film of AgCuS (010) on RbTmS$_{2}$ (0001), fit 3 by ML-r²SCAN+rVV10 with HSE06 band edges (remark: 4f levels left out) → valence band offset (AgCuS relative to RbTmS$_{2}$) -0.7 eV
Cu$_{2}$ZnTeS$_{4}$ (Pmn2$_{1}$, #31), vacancy on the Cu sublattice (V$_{\mathrm{Cu}}$) by ML-DD-RSH-CAM (remark: further charges may be stable) → acceptor level (0/-1) above E$_{v}$ 0.0 eV
Gd2Zn2O5 (P1), Zn vacancy by ML-DD-RSH-CAM (remark: further charges may be stable) → acceptor level (0/-1) above E$_{v}$ 1.7 eV
Al$_{3}$TlIn$_{2}$P$_{6}$ (Pmm2, #25) by ML-r²SCAN → shear elastic modulus 40 GPa
MgTe$_{2}$ (110) with an In (101) overlayer by ML-r²SCAN+rVV10 (remark: this method failed a lab check) → ideal work of separation 0.7 J/m2
film of Nb$_{5}$Te$_{4}$ on ZnO (000$\bar{1}$) by ML-r²SCAN → interfacial energy -0.4 J/m2
Ga$_{7}$AlSb$_{8}$ (F$\bar{4}$3m, #216), Al-site Be (Be$_{\mathrm{Al}}$), in the growth that favours it most by ML-r²SCAN+rVV10 with HSE06 band edges (remark: further charges may be stable) → E$_{form}$ (E$_{F}$ at midgap) 0.0 eV
Y$_{5}$Ge$_{3}$ (0001) with a Sm$_{2}$O$_{2}$Te (101) overlayer, fit 2 by ML-r²SCAN+rVV10 (remark: this method failed a lab check) → ideal work of separation 1.7 J/m2
Y$_{3}$AlAgP$_{3}$Se$_{12}$ (C2/c, #15) by ML-r²SCAN+rVV10 → shear elastic modulus 15 GPa
In (101) deposited on CaSnO$_{3}$ (001) (orthorhombic perovskite type) by ML-r²SCAN+rVV10 (remark: this method failed a lab check) → ideal work of separation 1.0 J/m2
(210) PbTeS surface (P2$_{1}$3, #198) by ML-r²SCAN → valence band maximum below the vacuum level 4.8 eV
wolframite-type indium niobate, O-site F (F$_{\mathrm{O}}$) by ML-HSE (remark: further charges may be stable) → donor level (+1/0) above E$_{v}$ 4.0 eV
amorphous 61ZnO·21WO$_{3}$·12GeO$_{2}$·6SiO$_{2}$ by ML-r²SCAN+rVV10 (remark: a learned potential made the glass) → modulus of elasticity 67 GPa
Ti5Zn (Cmmm), (061) surface by ML-r²SCAN → E$_{surf}$ 2.0 J/m2
film of ScNiGa$_{2}$ on GaAs (110) by ML-r²SCAN with HSE06 band edges (remark: this method failed a lab check) → electron Schottky barrier 0.4 eV
YS on AlP(001) by ML-r²SCAN with HSE06 band edges (remark: this method failed a lab check) → electron Schottky barrier 0.7 eV